- LaAgCl4 (space group Fmm2): ML-r2SCAN+rVV10 estimated band gap 3.34 eV
- NiGaBO4 (space group Cmcm): ML-r2SCAN+U hole effective mass mh* 2.12 m₀
- amorphous Si77Al13Y5B5 oxide: ML-r2SCAN+rVV10 (remark: a learned potential made the glass) formation energy per atom -3.00 eV/atom
- Si1−xGex (x = 0.8125)/InxGa1−xP (x = 0.375), coherently strained to (001)-oriented In0.4375Al0.5625P: ML-HSE06+SOC (remark: this method failed a lab check) valence band offset (first layer relative to the second layer) 0.85 eV
- Cs4K2Hf3O9 (space group Pc): ML-r2SCAN+U and HSE06 optical dielectric constant 2.88
- amorphous Si42Ir30Ba28 oxide: ML-r2SCAN (remark: a learned potential made the glass) static dielectric constant ε0 10.0
- Al0.5Ga0.5As/In0.0625Ga0.9375As0.0625P0.9375 on GaAs(001): ML-HSE06+SOC (remark: this method failed a lab check) conduction band offset (second layer relative to the first layer) -0.26 eV
- Co2Os5 (space group C2/c), (101) face: ML-BEEF-vdW, on RPBE's structures adsorption energy ΔE_ads of CH3 calculated with the BEEF-vdW functional 0.38 eV